# Output of a DFT surrogate for materials that may not exist (not first-principles results)

When Ca3Co10O17 (space group R-3m) is calculated with ML-r2SCAN+U, the phonon contribution to the Helmholtz free energy (T = 1000 K) is -168 meV per atom. When Na2Ga2Fe2HgO8 (space group C2/m) is calculated with ML-r2SCAN+U, the phonon contribution to the Helmholtz free energy (T = 1000 K) is -240 meV per atom. When Mn4Nb4S3O24 (space group Pca21) is calculated with ML-r2SCAN+U, the phonon contribution to the Helmholtz free energy (T = 1000 K) is -188 meV per atom. When chalcopyrite MgSnP2 is calculated with ML-r²SCAN, the phonon contribution to the Helmholtz free energy (T = 1000 K) is -326 meV per atom. When Nb2AlC (space group P63/mmc) is calculated with ML-r²SCAN, the phonon contribution to the Helmholtz free energy (T = 1000 K) is -238 meV per atom. When Ni2FeSn (space group Fm-3m) is calculated with ML-r²SCAN, the phonon contribution to the Helmholtz free energy (T = 1000 K) is -407 meV per atom. We ran ML-r2SCAN+rVV10 on Ca2GaInSe5 (space group C2/c) and found that its phonon contribution to the Helmholtz free energy (T = 1000 K) is -447 meV per atom. We ran ML-r2SCAN+rVV10 on SbAsTe3 (space group Pnma) and found that its phonon contribution to the Helmholtz free energy (T = 1000 K) is -539 meV per atom.